{"compound": "Y6PtSi3S2", "space_group": "C2/m", "method": "ML-r²SCAN", "incompressibility [GPa]": 81}